# A fitted model's guesses (not calculations)

junction between InxGa1−xAs (x = 0.3125) and AlxGa1−xAs (x = 0.9375) on a (001) In0.5Al0.5P substrate by ML-HSE06 + spin-orbit coupling (remark: this method failed a lab check) => conduction band lineup (Al0.9375Ga0.0625As measured from In0.3125Ga0.6875As) 0.45 eV
junction between MgxZn1−xO (x = 0.125) and InxAl1−xN (x = 0.125) on a (0001) GaN substrate by ML-HSE06 + spin-orbit coupling (remark: this method failed a lab check) => conduction band lineup (In0.125Al0.875N measured from Mg0.125Zn0.875O) 0.85 eV
In0.375Ga0.625As/InAs0.5625P0.4375 on AlP0.5625Sb0.4375(001) by ML-HSE06 + spin-orbit coupling (remark: this method failed a lab check) => conduction band lineup (InAs0.5625P0.4375 measured from In0.375Ga0.625As) -0.02 eV
junction between AlxGa1−xSb (x = 0.3125) and In0.625Ga0.375As0.625Sb0.375 on a (001) GaSb substrate by ML-HSE06 + spin-orbit coupling (remark: this method failed a lab check) => conduction band lineup (In0.625Ga0.375As0.625Sb0.375 measured from Al0.3125Ga0.6875Sb) -0.95 eV